Estimates for ideal, clean interfaces

Formula  Method  Remark  Work of separation [J/m²]
tetragonal Ta$_2$Ni(101)/hexagonal vanadium diboride (10-11)  ML-r2SCAN+rVV10  -  4.77
cubic ytterbium(100)/hexagonal cadmium(0001)  ML-r2SCAN+rVV10  -  1.55
P4/mmm FePt(100) on I4/mmm Bi2O2Te(103)  ML-r2SCAN+rVV10  this method failed a lab check: work of separation  1.84
orthorhombic platinum silicide (011)/α-Co$_2$Si(100)  ML-r2SCAN+rVV10  -  3.81
tetragonal Ga$_2$AsP(100) [zincblende (110)]/cubic gallium nitride (110)  ML-r2SCAN+rVV10  -  1.68
cubic niobium monoxide (100)/cubic vanadium nitride (100)  ML-r2SCAN+rVV10  -  3.77
nickel monoaluminide (110)–TiAl-terminated antiperovskite-type Ti$_3$AlC(111) interface  ML-r2SCAN+rVV10  this method has passed no lab check, and failed one on pairs that react  3.65
CuAu-type NbIr(101)/orthorhombic Nb$_2$B$_3$(010)  ML-r2SCAN+rVV10  -  4.29
cubic zirconium dodecaboride (110)/t-ZrO$_2$(100)  ML-r2SCAN+rVV10  this method failed a lab check: work of separation  2.62
cubic gallium arsenide (111)A/cubic indium phosphide (111)B  ML-r2SCAN+rVV10  -  2.37
I4/mmm In(101) on P213 RuSi(100)  ML-r2SCAN+rVV10  this method failed a lab check: work of separation  2.23
cubic TiRu(100)/cubic cobalt aluminide (110)  ML-r2SCAN+rVV10  -  4.14